Task: estimate the ML-r2SCAN result for YMoN3 in Ama2.
Answer: electronic part of the relative permittivity (ε_el) 7.47

Task: estimate the ML-r2SCAN result for SrHo2PdO5 in P4/mbm (at 300 K).
Answer: isotope-pure lattice thermal conductivity (LTC) 2.69 W m-1 K-1

Q: What does ML-r2SCAN give for ScAl(BO3)2 in R-3?
A: The total (electronic + ionic) dielectric constant is 10.4.

Task: estimate the ML-r2SCAN result for TiTe3Se8 in Ia-3 (300 K).
Answer: isotope-pure lattice thermal conductivity (LTC) 0.71 W m-1 K-1